Estimates, from a fitted model

Table. ML-estimated Vickers hardness H_V [gigapascals].
MgMn: 2.31
Ti7SiGe3C3: 3.75
CeCdCuO3 (Pnma): 5.3
HfTaTi: 3.07
LiCrFeP: 5.01
W0.6Mo0.4N0.94: 17.3
Ti0.24V0.17Zr0.034Yb0.136Mn0.17Co0.17Fe0.08: 6.2
La3ReCl3O5: 4.41
CaZnPb: 1.89
Ta0.88Ti0.12Ge: 9.3
Nd2Sn2S7: 3.14
CuSbTe: 2.67
Dy2CdGe2: 4.45
HfMoZr: 3.64
Br6Co19Ho5: 3.99
Dy6SiBr10O26: 3.24